Au (111)/SnO (001) | ML-r2SCAN+rVV10 with HSE06 band edges | Ec − EF at the interface -0.30 eV